crystal  space group  system  functional  remark  result
MgV4O10  Amm2  at 300 K  ML-r2SCAN+U  -  isotopically pure lattice thermal conductivity 3.23 W/(m K)
BaAg2SiSe4  P-1  -  ML-DFT-r2SCAN  -  electronic permittivity 6.48
amorphous Fe84B9Nb7  -  -  ML-DFT-r2SCAN  a learned potential made the glass  formation energy 0.10 eV/atom
IrSi on 4H-SiC(0001)  -  -  ML-DFT-r2SCAN  -  interface energy 1.61 J/m²
tetragonal Ag6Se2S  P42/mnm, no. 136  -  ML-r2SCAN and r2SCAN+rVV10  -  static dielectric constant 13.5
PbTiO3/SrZr0.25Sn0.75O3 on BaTiO3(001)  -  -  an ML model of a dielectric-dependent hybrid + spin-orbit coupling  this method failed a lab check  hole barrier from the first layer into the second 1.78 eV
AgNbO3  P21/c  neutral O vacancy, O-rich  ML-DFT-PBEsol  -  formation energy 3.72 eV
triclinic AgCoF6  P-1, no. 2  -  ML-r2SCAN+U  -  hole mass 3.6 m_e
(001)-oriented monoclinic Ni8B3GaN2 surface  P21/m, no. 11  -  ML-DFT-r2SCAN  -  adsorption energy of H by r2SCAN -0.46 eV
Y7InN7  P4/mmm  -  ML-DFT-r2SCAN  -  bulk modulus 144 GPa
P3O4  Fd-3m  interstitial O  ML-r2SCAN with HSE06 band edges  further charges may be stable  transition level above valence band (+1/0) 0.55 eV
film of Lu(10-10) (P63/mmc) on CdO(100) (Fm-3m)  -  -  ML-r2SCAN+rVV10  this method failed a lab check  work of separation 3.94 J/m²
RhPS  P1  N on P's site  ML-DFT-HSE06  further charges may be stable  transition level above valence band (0/-1) 1.55 eV
Li3SbS4  I-42m  -  ML-r2SCAN and r2SCAN+rVV10  -  static dielectric constant 6.9
monoclinic Rb3Mo2AsSe11  Cc, no. 9  -  ML-r2SCAN+rVV10  -  mean electron effective mass 2.37 m_e
amorphous Sb17As7Se66Te10  -  -  ML-r2SCAN+rVV10  a learned potential made the glass  formation energy -0.03 eV/atom
a-Se0.63Ge0.32Sb0.05  -  -  ML-DFT-HSE06  a learned potential made the glass  predicted gap without tail states 2.12 eV
Ag(111)/PbO(001) interface  -  -  ML-r2SCAN+rVV10 with HSE06 band edges  -  electron barrier 0.70 eV
(010)-oriented orthorhombic Ca3Ga2P4 surface  Pnnm, no. 58  -  ML-DFT-r2SCAN  -  adsorption energy of CO by r2SCAN -0.53 eV
tetragonal Cs2SeBr4  I4/mmm, no. 139  -  ML-r2SCAN+rVV10  -  mean electron effective mass 0.74 m_e
CuBS2  Cc  interstitial B  ML-DD-RSH-CAM  further charges may be stable  transition level above valence band (+1/0) 1.21 eV
Mo(110)/baddeleyite-structured ZrO2(111) interface  -  -  ML-r2SCAN+rVV10 with HSE06 band edges  -  electron barrier 1.21 eV
monoclinic Th7ReN8  P2, no. 3  -  ML-DFT-PBEsol  -  predicted band gap 0.00 eV
a-W0.72Zn0.11Hf0.11Ga0.06O2.58  -  -  ML-r2SCAN+rVV10  a learned potential made the glass  density 5.70 g/cm³